formula	symmetry	method	result
ScPd2Al6	C2/m	ML-r²SCAN	solar absorptance of an opaque sample 36 %
ZrZnIn	Cmmm	ML-r²SCAN	ε″ (interband, 0.5 eV) 37
Ag2HgSiSe4	I-42m	ML-HSE06	mass density 6.0 g/cm³
RaFe2TiO5	I-4	ML-r2SCAN+U shifted to the HSE06 gap	static index of refraction (electronic only) 2.0
Li5Cu3N3	P-62m	ML-r²SCAN	ε″ (interband, 1.25 eV) 2.4
SrYGe4	Immm	ML-r²SCAN	spectral reflectance R(λ) at 450 nm 48 %
SrSnCO5	C2/c	ML-r²SCAN	r2SCAN E_g w/o SOC 3.5 eV
KPdHfCl7	Pnna	ML-r2SCAN shifted to the HSE06 gap	ideal solar cell efficiency η (thickness L = 0.5 μm, direct absorption) 3 %
Ag2TeCl6	Fm-3m	ML-r2SCAN + spin-orbit coupling	conduction-band spin-splitting coefficient α 0.000 eV Å
Ti2CoB2	P4/mbm	ML-r²SCAN	mean acoustic wave velocity 6.2 km/s
Sr16Nb5N19	P-1	ML-r²SCAN	B/G 2.1
LiAgBe2F6	R3	ML-r²SCAN	ab-plane effective electron mass 0.7 m0
Sr4Ca2Mg2Pt3	P4/mmm	ML-r²SCAN	elastic stiffness constant C33 54 GPa
CuH5C4N2OF2	P21/c	ML-r2SCAN+rVV10 shifted to the HSE06 gap	Δn at 589 nm 0.3
RbBrO4	I41/amd	ML-r2SCAN shifted to the HSE06 gap	ordinary index n_o at 589 nm (E ⊥ c) 1.6
LaNiRhAl2	P4/nmm	ML-r²SCAN	imaginary part of the dielectric constant at a wavelength of 633 nm 19